| Formula | Theory | Remark | Hole injection barrier [eV] |
|---|---|---|---|
| hexagonal AuSn (10-10) on a cubic CaF₂ (111) substrate | ML-r2SCAN+rVV10 with HSE06 band edges | this method failed a lab check | 5.88 |
| monoclinic Nb₆C₅ (021) on a tetragonal ZnSnP₂ (110) substrate, fit 2 | ML-r2SCAN+rVV10 with HSE06 band edges | this method failed a lab check | 0.81 |
| orthorhombic V₃B₄ (001) on a cubic CaF₂ (111) substrate | ML-r2SCAN+rVV10 with HSE06 band edges | this method failed a lab check | 7.44 |
| P63/mmc Re(0001) on P-3m1 MgCl2(0001) | ML-r2SCAN+rVV10 with HSE06 band edges | this method failed a lab check | 5.05 |
| cubic TbAs (100) on a RhGaO₃ (11-20) [P6₃/mmc] substrate | ML-r2SCAN+rVV10 with HSE06 band edges | this method failed a lab check; 4f levels left out | 2.07 |
| cubic Au (111) on an orthorhombic RuSb₂ (110) substrate, fit 2 | ML-r2SCAN+rVV10 with HSE06 band edges | this method failed a lab check | 0.48 |
| P6/mmm LaCu2(10-11) on Fm-3m CaO(100) | ML-r2SCAN+rVV10 with HSE06 band edges | this method failed a lab check | 3.70 |
| hexagonal Mg (0001) on a cubic CdTe (100) substrate | ML-r2SCAN+rVV10 with HSE06 band edges | this method failed a lab check | 1.04 |
| tetragonal Mo₅Si₃ (101) on a tetragonal K₂PdCl₄ (111) substrate | ML-r2SCAN+rVV10 with HSE06 band edges | this method failed a lab check | 2.62 |
| cubic TaN (100) on a monoclinic V₂O₅ (001) substrate | ML-r2SCAN+rVV10 with HSE06 band edges | this method failed a lab check | 2.53 |
| orthorhombic TiGe₂ (111) on a rhombohedral RbLaS₂ (0001) substrate | ML-r2SCAN+rVV10 with HSE06 band edges | this method failed a lab check | 0.29 |
| trigonal Ni₂In₃ (01-11) on a tetragonal HfSiO₄ (100) substrate | ML-r2SCAN+rVV10 with HSE06 band edges | this method failed a lab check | 4.76 |
| cubic Ir (110) on a tetragonal GdVO₄ (100) substrate | ML-r2SCAN+rVV10 with HSE06 band edges | this method failed a lab check; 4f levels left out | 3.61 |
| cubic Ir₂P (100) on a hexagonal CaTa₄O₁₁ (10-12) substrate | ML-r2SCAN+rVV10 with HSE06 band edges | this method failed a lab check | 3.28 |
| cubic NbC (100) on a hexagonal LiO (10-10) substrate | ML-r2SCAN+rVV10 with HSE06 band edges | this method failed a lab check | 1.92 |
| cubic Pt (111) on an orthorhombic YAlO₃ (100) substrate | ML-r2SCAN+rVV10 with HSE06 band edges | this method failed a lab check | 3.38 |